Estimated by a model fitted to DFT

{"compound": "4H-SiC", "system": "migration of the Mg(Si)–V(Si) pair, q = -4", "method": "ML-estimated DFT (r2SCAN)", "migration barrier [eV]": 3.68}